# Predictions of a model fitted to DFT for possibly hypothetical materials

## amorphous Zn61P26As13 oxide
ML-r²SCAN+rVV10 results
remark: a learned potential made the glass
formation energy E_f: -1.97 eV per atom

## amorphous Ba24.2Al20.6O55.2
ML-r²SCAN+rVV10 results
remark: a learned potential made the glass
formation energy E_f: -3.17 eV per atom

## amorphous Zr26.6Ba5.2Nb2.8O65.4
ML-r²SCAN+rVV10 results
remark: a learned potential made the glass
formation energy E_f: -3.56 eV per atom

## amorphous germanium-arsenic-selenium (54 at.% Ge, 17 at.% As and 29 at.% Se)
ML-r²SCAN+rVV10 results
remark: a learned potential made the glass
formation energy E_f: 0.00 eV per atom

## amorphous Ta18.6Zr9.1Ba3.8O68.5
ML-r²SCAN+rVV10 results
remark: a learned potential made the glass
formation energy E_f: -3.27 eV per atom

## amorphous Si:H (25 at.% H, mass density 1.885 g cm⁻³)
ML-r²SCAN+rVV10 results
remark: a learned potential made the glass
formation energy E_f: 0.23 eV per atom

## silver-germanium-arsenic glass (65 at.% Ag, 14 at.% Ge and 21 at.% As)
ML-r²SCAN+rVV10 results
remark: a learned potential made the glass
formation energy E_f: 0.20 eV per atom

## amorphous IGZO (In:Zn:Ga = 53:37:10)
ML-r²SCAN+rVV10 results
remark: a learned potential made the glass
formation energy E_f: -1.72 eV per atom